{"compound": "InTeSeS glass (atomic ratio In:Te:Se:S = 26:24:25:25)", "method": "ML-r²SCAN+rVV10", "remark": "a learned potential made the glass", "density (d) [g/cc]": 5.1}
{"compound": "Te–Na–Zr–Ti–O glass (11.7 at.% Te, 11.3 at.% Na, 8.6 at.% Zr, 7.4 at.% Ti and 61 at.% O)", "method": "ML-r²SCAN+rVV10", "remark": "a learned potential made the glass", "density (d) [g/cc]": 4.6}
{"compound": "Al–La–O glass (38.8 at.% Al, 1.2 at.% La and 60 at.% O)", "method": "ML-r²SCAN+rVV10", "remark": "a learned potential made the glass", "density (d) [g/cc]": 3.3}
{"compound": "BSeS glass (atomic ratio B:Se:S = 5:36:59)", "method": "ML-r²SCAN+rVV10", "remark": "a learned potential made the glass", "density (d) [g/cc]": 2.8}
{"compound": "NiW glass (atomic ratio Ni:W = 54:46)", "method": "ML-r²SCAN", "remark": "a learned potential made the glass", "density (d) [g/cc]": 14.9}
{"compound": "amorphous Mo43Ti44Bi13", "method": "ML-r²SCAN", "remark": "a learned potential made the glass", "density (d) [g/cc]": 8.0}
{"compound": "Te–Sn–Mg–O glass (14.6 at.% Te, 14.2 at.% Sn, 6.8 at.% Mg and 64.4 at.% O)", "method": "ML-r²SCAN+rVV10", "remark": "a learned potential made the glass", "density (d) [g/cc]": 5.6}
{"compound": "GaAsSeS glass (atomic ratio Ga:As:Se:S = 28:26:30:16)", "method": "ML-r²SCAN+rVV10", "remark": "a learned potential made the glass", "density (d) [g/cc]": 4.4}
{"compound": "Bi–Al–Nb–O glass (21.1 at.% Bi, 8.5 at.% Al, 7.4 at.% Nb and 63 at.% O)", "method": "ML-r²SCAN+rVV10", "remark": "a learned potential made the glass", "density (d) [g/cc]": 6.8}
{"compound": "TiZrIn glass (atomic ratio Ti:Zr:In = 64:28:8)", "method": "ML-r²SCAN", "remark": "a learned potential made the glass", "density (d) [g/cc]": 5.5}
{"compound": "amorphous Si60Ta20In16Ti4 oxide", "method": "ML-r²SCAN+rVV10", "remark": "a learned potential made the glass", "density (d) [g/cc]": 4.0}
{"compound": "amorphous Hf45La45Ta10 oxide", "method": "ML-r²SCAN+rVV10", "remark": "a learned potential made the glass", "density (d) [g/cc]": 7.8}